These calculated values have been blurred a little, so none is exact

Calculations on Li on Ga's site next to O on N's site in wurtzite GaN [P63mc] with approximate HSE06 yield a transition level above valence band (+1/0) of 0.17 eV.
With approximate HSE06, we obtain for C on O's site next to Ta on Hf's site in HfO2 [Pca21] (remark: some electrons of C_O–Ta_Hf(-5) may be the host's own; C_O–Ta_Hf(-5) may not be converged; some electrons of C_O–Ta_Hf(-7) may be the host's own; C_O–Ta_Hf(-7) may not be converged) a transition level below conduction band (-5/-7) of 0.57 eV.
With approximate HSE06, we obtain for a complex of a tantalum substitutional on hafnium and an aluminum substitutional on zirconium in ordered Hf0.5Zr0.5O2 [Pc] (long-range-ordered alloy) a binding energy (positive if they attract) (between neutral defects) of 4.11 eV.
With approximate HSE06, we obtain for a zirconium substitutional on aluminum in aluminum nitride (AlN) a transition level above valence band (0/-1) of 5.44 eV.